Estimates from a network trained on simulations for materials that may not exist

formula & space group & case & theory & remark & result \\
\hline
Cu$_{2}$As/Ge (001) interface & - & - & ML-r2SCAN with HSE06 band edges & this method failed a lab check & electron barrier 0.52 eV \\
trigonal InGaThBr$_{6}$ & #163 & - & ML-r2SCAN+rVV10 & - & formation energy -1.35 eV per atom \\
tetragonal PdZnCa$_{2}$ & #136 & - & ML-HSE06 & - & predicted band gap 0.00 eV \\
orthorhombic Li$_{3}$YIn$_{4}$ & #42 & - & ML-r2SCAN & - & predicted band gap 0.00 eV \\
LaRh3 on Cd2SeTe(001) & - & - & ML-r2SCAN with HSE06 band edges & this method failed a lab check & electron barrier -0.32 eV \\
monoclinic Ba$_{6}$SeS$_{3}$Cl$_{2}$ & #12 & (111) slab & ML-r2SCAN+rVV10 & - & work function 2.06 eV \\
orthorhombic Li$_{2}$B$_{3}$C$_{2}$N & #63 & (010) slab & ML-r2SCAN & - & ionization potential 2.03 eV \\
monoclinic Sr$_{3}$CaC$_{4}$O$_{12}$ & #5 & (20$\bar{3}$) slab & ML-r2SCAN+rVV10 & - & ionization potential 5.71 eV \\
a-Ti$_{0.78}$Nb$_{0.11}$Ga$_{0.11}$O$_{x}$ & - & - & ML-r2SCAN+rVV10 & a learned potential made the glass & formation energy -3.13 eV/atom \\
F in Al at 750 K & - & - & ML-r2SCAN & - & free energy of segregation to grain boundaries -0.73 eV \\
AuInMoS4 & P1 & F on S's site & ML-HSE06 & further charges may be stable & transition level above valence band (0/-1) 1.31 eV \\
Ia-3 Mg3P2(110) on Pnma SrNbO3(010) & - & - & ML-r2SCAN+rVV10 & this method failed a lab check & work of separation 1.54 J/m² \\
triclinic Li$_{16}$Ga$_{8}$B$_{8}$Te$_{31}$S & #1 & - & ML-HSEsol & - & formation energy -0.56 eV per atom \\
cubic Zn$_{4}$TeS$_{3}$ & #215 & Te on the Zn site ($\mathrm{Te_{Zn}}$) & ML-r2SCAN+rVV10 with HSE06 band edges & further charges may be stable & transition level above valence band (+1/0) 0.76 eV \\
LaInO$_{3}$ (100) on YPtSb (110) & - & - & ML-r2SCAN+rVV10 with HSE06 band edges & - & valence offset (film less substrate) -3.38 eV \\
Pm-3m MgAu(111) on P63/mmc Na3P(0001) & - & - & ML-r2SCAN+rVV10 with HSE06 band edges & this method failed a lab check & electron barrier 0.02 eV \\
hexagonal Sr$_{2}$ZnSi$_{3}$ & #194 & - & ML-r2SCAN & - & plasma frequency 1.82 eV \\
Ca$_{3}$Ni–amorphous ZrO$_{2}$ interface & - & - & ML-r2SCAN & a learned potential made the glass & unrelaxed work of separation 3.14 J/m² \\
rhombohedral Na$_{2}$Hf$_{3}$N$_{4}$ & #166 & (0001) slab & ML-RPBE & - & adsorption energy of C by RPBE 4.12 eV \\
a-Sn$_{0.56}$Zn$_{0.35}$W$_{0.09}$O$_{1.74}$ & - & - & ML-r2SCAN+rVV10 & a learned potential made the glass & Young's modulus 110 GPa \\
amorphous Ni43Y41Hf16 oxide & - & - & ML-r2SCAN+rVV10 & a learned potential made the glass & density 6.31 g/cm³ \\
amorphous HoO$_{0.6}$N$_{0.6}$/monolayer WS$_{2}$ & - & - & ML-r2SCAN with hybrid band edges & a learned potential made the glass; this method failed a lab check; 4f levels left out & electron barrier 1.87 eV \\
TiW–amorphous HfSiO$_{4}$ interface & - & - & ML-r2SCAN & a learned potential made the glass; this method failed a lab check & effective work function 3.99 eV \\
tetragonal Sr$_{2}$SnO$_{4}$ & #139 & Cl atom occupying an O lattice site ($\mathrm{Cl_{O}}$) & ML-HSE06 & further charges may be stable & transition level above valence band (+1/0) 4.34 eV \\